SrHfxTi1−xO3 (x = 0.5)/NaSbO3 heterostructure, strained to CaTiO3 (001) by an ML model of a dielectric-dependent hybrid + SOC (remark: this method failed a lab check) => conduction band offset (NaSbO3 relative to SrHf0.5Ti0.5O3) -1.81 eV
orthorhombic calcium niobium oxide CaNb2O6 (#20) by ML-r2SCAN meta-GGA (remark: without LO-TO splitting) => highest phonon wavenumber at q = 0 (without LO–TO splitting) 894 cm^-1
Si1−xGex (x = 0.5625)/InxGa1−xP (x = 0.375) heterostructure, strained to Si0.21875Ge0.78125 (001) by ML-HSE06 + SOC (remark: this method failed a lab check) => conduction band offset (In0.375Ga0.625P relative to Si0.4375Ge0.5625) 0.36 eV
HfN on top of InAlAs2(110) by ML-r2SCAN meta-GGA => interface energy per unit area 1.30 J m-2
monoclinic actinium palladium silicide AcPd2Si2 (#15), (010) surface plane by an ML model of the study of adsorption in HSE06 (starting from r2SCAN's structures) => fluorine adsorption energy calculated with the HSE06 hybrid functional -2.07 eV
hexagonal Zr2InN(0001) deposited on cubic GaAs(110), fit 4 by ML-r2SCAN+rVV10 with HSE06 band edges (remark: this method failed a lab check) => barrier height ΦBn 0.41 eV
orthorhombic CuMnTeO6 (#33) by ML-r2SCAN+U => hole effective mass mp* 3.9 m0
ZnTaO2N (Pmc21) by ML-r2SCAN meta-GGA => ε_elec from r2SCAN 6.12
glassy 37.9In2O3·52.4SiO2·9.7WO3 by ML-r2SCAN meta-GGA (remark: a learned potential made the glass) => static relative permittivity 10.6
trigonal cesium sodium plutonium bromide Cs3Na2PuBr9 (#164) by ML-r2SCAN+rVV10 => average electron effective mass 13.8 m0
InAs1−xPx (x = 0.875)/InxAl1−xAs (x = 0.5) heterostructure, strained to GaAs (001) by ML-HSE06 + SOC (remark: this method failed a lab check) => conduction band offset (In0.5Al0.5As relative to InAs0.125P0.875) 0.35 eV
monoclinic Ta8Ti8V7Zn4W (#10) by ML-r2SCAN meta-GGA => r2SCAN plasma frequency 2.14 eV
glassy Ga9Al5As6Te80 by ML-HSE06 hybrid DFT (remark: a learned potential made the glass) => estimated bandgap energy with band tails omitted 1.26 eV
monoclinic potassium sodium thallium bromide K3NaTl2Br6 (#12), neutral V_Tl defect, thallium chemical potential at its upper limit by ML-r2SCAN+rVV10 => E_f 2.38 eV
monoclinic CsK2YbCr2O8 (#8) by ML-HSE06 hybrid DFT => estimated electronic band gap 2.15 eV
trigonal scandium vanadium oxide ScV2O4 (#152), (01-13) surface plane by ML-r2SCAN meta-GGA => γ_surf 1.63 J m-2